Br₂Ca₃Co₂O₅ (space group I4/mmm) by ML-r²SCAN+U+rVV10 → electron density of states mass 6.9 m_e
MnTa₃ (space group Immm) by ML-r²SCAN → Young's modulus 242 GPa
AlAuCa₄Cu₂ (space group R3̄m) by ML-r²SCAN → rms Fermi velocity 5.25 ×10⁵ m/s
LiTlCdBr6 (space group P-31c) by ML-r²SCAN with spin–orbit coupling → r2SCAN gap with the coupling 1.61 eV
Al₄Mo₅N₁₂Re (space group Amm2) by ML-r²SCAN → size of the spin polarisation at Fermi level 9.1 %
ZnTi5Nb6O26 (space group P2/m) by ML-r²SCAN → cohesive energy 6.63 eV/atom
Ba₂Se₂SnTe₂ (space group P2₁/m) by ML-r²SCAN+rVV10 → estimated least direct gap with spin-orbit coupling 0.98 eV
BaMnS₂ (space group P3̄m1) by ML-r²SCAN+rVV10 → electron mass (along c) 0.93 m_e